# Predictions of a model fitted to DFT for real and hypothetical materials

crystal  space group  functional  result
Sr₇Mg₂N₆  C2/m, #12  ML-DFT-r2SCAN  predicted gap slope with log volume -3.24 eV
SrBiO₃  R3̄, #148  ML-DFT-HSE06  reflectance below the gap 0.171